Rough figures, taken from calculations and perturbed at random.

For H migration by the interstitial mechanism in MoS2 (P63/mmc, bulk 2H, charge +1), the energy barrier for migration within the (0 0 1) plane expected from approximate hybrid DFT (HSE06) is 0.15 eV.
The approximate hybrid DFT (HSE06) data give the migration energy (E$_m$) for three-dimensional transport for migration of the Na$_{\mathrm{Zn}}$–V$_{\mathrm{Zn}}$ pair in ZnS (F$\bar{4}$3m, no. 216, zinc-blende, q = -3) (remark: The guest and the vacancy have formal charges of one sign, so they may repel, and be kept together only by the definition; In r2SCAN a form with the empty site further from the guest, or the host further rearranged, lies up to 0.3 eV below the lowest compact form; The r2SCAN search in 216 sites also met a path whose top is at only about 0.9 eV) as 1.0 eV.
According to approximate hybrid DFT (HSE06), the binding energy of the complex (isolated defects minus complex) for (Zr$_{\mathrm{Si}}$–K$_{\mathrm{i}}$)$^{-}$ formed from Zr$_{\mathrm{Si}}^{0}$ + K$_{\mathrm{i}}^{-}$ for Zr on Si's site next to interstitial K in α-quartz SiO2 (P3221) (remark: the host may rearrange around Zr_Si–K_i(-1); Zr_Si–K_i(-1) may not be converged; the host may rearrange around K_i(-1)) equals about 0.2 eV.
For rhombohedral LaCuO$_2$(01$\bar{1}$2) on trigonal BaMg$_2$P$_2$(0001), the approximate r2SCAN+rVV10 with HSE06 band edges barrier height for holes going from LaCuO$_2$ to BaMg$_2$P$_2$ is about -1.9 eV.
If approximate r2SCAN (VASP, relaxed) is used for Se for Si in the film (site 10, with 7 Ti and 2 Si as neighbours) at a contact of amorphous Ti0.50Si0.50 on Si, sample 8, the resulting ΔSBH for electrons is -0.07 eV.
The approximate HSE06+SOC value of the barrier height for holes going from Hg$_{0.5}$Zn$_{0.5}$S$_{0.625}$Te$_{0.375}$ to Zn$_{0.5}$Mg$_{0.5}$Se$_{0.8125}$Te$_{0.1875}$ for the Hg$_{0.5}$Zn$_{0.5}$S$_{0.625}$Te$_{0.375}$/Zn$_{0.5}$Mg$_{0.5}$Se$_{0.8125}$Te$_{0.1875}$ interface grown on InP(001) is 0.52 eV.
For the Mg$_{0.1875}$Zn$_{0.8125}$Se/Zn$_{0.5625}$Mg$_{0.4375}$S$_{0.125}$Se$_{0.875}$ interface grown on GaAs(001), the barrier height for holes going from Zn$_{0.8125}$Mg$_{0.1875}$Se to Zn$_{0.5625}$Mg$_{0.4375}$S$_{0.125}$Se$_{0.875}$ expected from approximate HSE06+SOC is about 0.2 eV.
Note on Ru hopping between interstitial positions in YF$_3$ (Pnma, no. 62, orthorhombic, q = +1, unpaired electrons: 1): migration barrier along [0 1 0] with approximate hybrid DFT (HSE06) is 1.28 eV.
Checked the approximate DFT (r2SCAN) segregation energy from bulk Si for an interfacial Mg_Ge or Mg_Si defect in the Si$_{0.75}$Ge$_{0.25}$/Si(110) heterostructure (1.19×10¹⁴ per cm²) (remark: another sort of site lies lower; the alloy is an ordered stand-in) and got -0.17 eV.
For a system consisting of H in an interstitial position in zinc-blende GaP, the approximate hybrid DFT (HSE06) metastable E$_{CBM}$ - E(0/-) is about 1.38 eV.
In this work, the binding energy of the complex (isolated defects minus complex) for (V$_{\mathrm{O}}$–V$_{\mathrm{O}}$)$^{2+}$ formed from V$_{\mathrm{O}}^{0}$ + V$_{\mathrm{O}}^{2+}$ for a defect pair of the O vacancy and the O vacancy in β-Ga$_2$O$_3$ (C2/m, no. 12) at the approximate hybrid DFT (HSE06) level is about 0.5 eV.
Going by approximate DFT (r2SCAN), the energy to transfer the dopant from the In$_{0.5}$Ga$_{0.5}$P interior to the interface for beryllium sitting on gallium or indium sites where the In$_{0.5}$Ga$_{0.5}$P layer meets the underlying GaAs(001) (1.56×10¹⁴ per cm²) should be -0.23 eV.
